Learned estimates of DFT results for real and hypothetical materials:

Formula & Space group & Method & Remark & Result \\
\hline
Li$_4$RaSrCaSi$_2$N$_6$ (001) & C2 & ML-r2SCAN & - & valence band maximum below the vacuum level 1.73 eV \\
Ba0.5Ca0.5ZrO3/La0.5Bi0.5In0.5Y0.5O3 on SrTiO3(001) & - & an ML model of a dielectric-dependent hybrid+SOC & this method failed a lab check & band offset CBM(La$_{0.5}$Bi$_{0.5}$In$_{0.5}$Y$_{0.5}$O$_3$) − CBM(Ba$_{0.5}$Ca$_{0.5}$ZrO$_3$) -0.15 eV \\
Se$_4$Zn$_2$PbSn & Amm2 & ML-r2SCAN & - & CBM effective mass 0.34 m_0 \\
Ni(111)/TiSi$_2$(010) (Fddd) interface & - & ML-r2SCAN+rVV10 & this method failed a lab check & work of separation (WoS) 4.15 J/m^2 \\
Ca2In3Ge & Fmmm & ML-r2SCAN & - & estimated band gap E$_g$ 0.00 eV \\
a-B$_{0.7}$Si$_{0.3}$ON$_{0.43}$ on GaN & - & ML-r2SCAN with hybrid band edges & a learned potential made the glass; this method failed a lab check & band offset CBM(B$_{0.7}$Si$_{0.3}$O$_1$N$_{0.43}$) − CBM(GaN) 4.13 eV \\
Rb2Mg2HF5 & Cc & ML-r2SCAN & - & m$_h$* 6.8 m_0 \\
Y$_2$Cu$_9$As & P$\bar{3}$m1 & ML-r2SCAN & - & estimated band gap E$_g$ 0.00 eV \\